# A fitted model's guesses for materials that may not exist (not calculations)

formula & method & remark & work of separation W_sep [J m-2] \\
\hline
Fm-3m Co2FeAl(110) on I-42d AgAlTe2(101) & ML-r2SCAN+rVV10 & this method failed a lab check & 1.6 \\
cubic GeTe(100)/cubic SrF2(110) & ML-r2SCAN+rVV10 & this method failed a lab check & 0.3 \\
cubic PbTe(100)/monoclinic MoO2(100) & ML-r2SCAN+rVV10 & this method failed a lab check & 0.6 \\
P213 FeSi(110) on I4/mcm V5Si3(101) & ML-r2SCAN+rVV10 & this method failed a lab check & 4.5 \\
trigonal Ta2C(10-10)/β-Li3Sb(100) & ML-r2SCAN+rVV10 & this method failed a lab check & 2.4 \\
cubic YP(100)/hexagonal CuI(10-10) & ML-r2SCAN+rVV10 & this method failed a lab check & 0.7 \\
tetragonal Sr2TiO4(110)/vacancy-ordered double perovskite Cs2ZrCl6(110) & ML-r2SCAN+rVV10 & this method failed a lab check & 0.5 \\
hexagonal Y5Ge3(10-10)/cubic HfC(100) & ML-r2SCAN+rVV10 & this method failed a lab check & 2.3 \\
Fm-3m BaO(100) on Pm-3m ThTe(110) & ML-r2SCAN+rVV10 & this method failed a lab check & 1.4 \\
cubic TiW(110) [bcc (110)]/4H SiC(11-20) & ML-r2SCAN+rVV10 & this method failed a lab check & 4.4 \\
hexagonal Re(0001)/monoclinic Bi2Se3O10(110) & ML-r2SCAN+rVV10 & this method failed a lab check & 2.1 \\
tetragonal SnO2(100)/fcc Cu(111), fit 3 & ML-r2SCAN+rVV10 & this method failed a lab check & 1.7 \\
tetragonal WB(001)/zinc-blende BN(100) & ML-r2SCAN+rVV10 & this method failed a lab check & 3.9 \\
Fm-3m LaS(100) on P63mc GaN(11-20) & ML-r2SCAN+rVV10 & this method failed a lab check & 1.5 \\
rhombohedral Bi2Te2S(0001)/monoclinic TaON(100) & ML-r2SCAN+rVV10 & this method failed a lab check & 0.3 \\
cubic ZnGa2O4(100)/tetragonal Bi2O2Te(103) & ML-r2SCAN+rVV10 & this method failed a lab check & 1.5 \\